Properties predicted by machine learning for real and hypothetical materials.

Within ML-r2SCAN, LaSr6Ca [Pm-3] is found to have an ε_2 at 1 eV excluding the intraband (Drude) term of 29.

Mg3BeS4 [P-43m] was studied in ML-r²SCAN+rVV10 and r²SCAN, where its maximum e_31,f equals 0.25 C/m2.

Au3Pd3Sn [Cmcm] was studied in ML-r2SCAN, where its lowest plasma frequency ω_p equals 4.6 eV.

Within ML-r2SCAN, Ga3Mo6N11 [P4bm] is found to have a frequency of the most intense IR-active phonon of 526 cm^-1.

ScNbSi2O8 [I-4m2] was studied in ML-r²SCAN + spin-orbit coupling, where its conduction-band spin-splitting coefficient α equals 0.082 eV Å.

Within ML-r2SCAN, Mn6ZnGa8Sn [P1] is found to have a ħω_p (max) of 2.9 eV.

Within ML-r²SCAN+rVV10, Sb2S2Se [R-3m] (at 300 K) is found to have a lattice thermal diffusivity of 1.0 mm²/s.

SnMg6Ga [Amm2] was studied in ML-r2SCAN, where its B/G equals 2.5.

Within ML-r²SCAN + spin-orbit coupling, Na4Ca2MgSi2N6 [C2/m] is found to have a VB spin-splitting coefficient α of 0.000 eV Å.

Within ML-PBEsol, Sr2ScTlO6 [Fm-3m] is found to have a ρ_calc of 6.2 g/cm³.

the Hf2Ge(101) [I4/mcm]/PrOCl(001) [P4/nmm] interface was studied in ML-r²SCAN+rVV10, where its interface dipole (ID) equals 0.3 eV.

Hf2Fe3Ru4Pt2 [I4/mmm] was studied in ML-r2SCAN, where its ρ_calc equals 13 g/cm³.

ErIrGe [Pnma] was studied in ML-r2SCAN, where its product of electrical resistivity ρ and carrier mean free path λ equals 31 ×10⁻¹⁶ Ω m².

HfCo3 [R-3m] was studied in ML-r2SCAN, where its L* (CIELAB colour) equals 81.

Within ML-r²SCAN+rVV10, C14H18O8 [P2_1] is found to have a volume per atom of 8.4 Å^3/atom.

La3ONS2 [C2/m] (at a temperature of 300 K) was studied in ML-r2SCAN, where its median lifetime of the phonons responsible for heat conduction equals 17 ps.